Machine-learning estimates, not calculations

bcc Li(100)/cubic LuPd(100) stack by surrogate r2SCAN+rVV10 → work of separation 2.2 J/m²
I41/amd YSi2(001) on P-3m1 CaI2(0001) by surrogate r2SCAN+rVV10 (remark: this method failed a lab check: work of separation) → work of separation 0.27 J/m²
B2 HoMg(110)/trigonal Sc2C(01-11) stack by surrogate r2SCAN+rVV10 → work of separation 2.03 J/m²
cubic CsPbCl3(110)/tetragonal Cu2ZnGeSe4(001) stack by surrogate r2SCAN+rVV10 → work of separation 0.3 J/m²
Fm-3m Ag(110) on P63/mmc C(0001) by surrogate r2SCAN+rVV10 → work of separation 0.47 J/m²
orthorhombic CaTi2O4(010)/trigonal MgBe2N2(0001) stack by surrogate r2SCAN+rVV10 (remark: this method failed a lab check: work of separation) → work of separation 1.68 J/m²
tetragonal W2B(001)/cubic Fe4N(110) stack by surrogate r2SCAN+rVV10 → work of separation 5.37 J/m²
Al(111) on HfC(001) (rock salt structure) by surrogate r2SCAN+rVV10 (remark: this method has passed no lab check, and failed one on pairs that react) → work of separation 2.33 J/m²
MAX-phase Ti2AlN(0001)/hexagonal YB2(10-11) stack by surrogate r2SCAN+rVV10 → work of separation 3.45 J/m²
bcc Cs(110)/orthorhombic PtGe2(101) stack by surrogate r2SCAN+rVV10 → work of separation 1 J/m²
body-centered tetragonal In(110)/rhombohedral ZnSnF6(01-12) stack by surrogate r2SCAN+rVV10 (remark: this method failed a lab check: work of separation) → work of separation 0.44 J/m²
tetragonal ZrSiS(001)/tetragonal Zn3P2(001) stack by surrogate r2SCAN+rVV10 (remark: this method failed a lab check: work of separation) → work of separation 0.66 J/m²